Estimated by a model fitted to DFT

V3B4(112) covered by Tm(10-11) / ML-r²SCAN+rVV10 / interfacial work of separation 3.59 J/m2
Pm-3m HoTl(100) on P-3m1 HfS2(0001) / ML-r²SCAN+rVV10 (remark: this method failed a lab check: work of separation) / interfacial work of separation 2.08 J/m2
PtS(101) covered by CuInSe2(110) / ML-r²SCAN+rVV10 / interfacial work of separation 0.84 J/m2
TaC(100) covered by Tm(10-11) / ML-r²SCAN+rVV10 / interfacial work of separation 2.98 J/m2
MnSb(10-10) covered by Gd2BiO2(001) / ML-r²SCAN+rVV10 / interfacial work of separation 1.88 J/m2
PdP2O6(010) covered by SiC(110) [F-43m] / ML-r²SCAN+rVV10 / interfacial work of separation 1.59 J/m2
RbTmO2(10-11) covered by MoGe2(100) / ML-r²SCAN+rVV10 (remark: this method failed a lab check: work of separation) / interfacial work of separation 0.72 J/m2
Na(100) covered by HfRu(100) / ML-r²SCAN+rVV10 / interfacial work of separation 1.6 J/m2
HfPdSn(100) covered by BaS(100) / ML-r²SCAN+rVV10 / interfacial work of separation 1.4 J/m2
Ca(111) on SrO(110) (rock salt structure) / ML-r²SCAN+rVV10 (remark: this method failed a lab check: a work of adhesion's change between two substrates) / interfacial work of separation 1.2 J/m2
CoSn2(110) covered by Pd3Te2(010) / ML-r²SCAN+rVV10 / interfacial work of separation 1.96 J/m2
CaCrO4(100) covered by cubic ZrO2(111) / ML-r²SCAN+rVV10 / interfacial work of separation 0.95 J/m2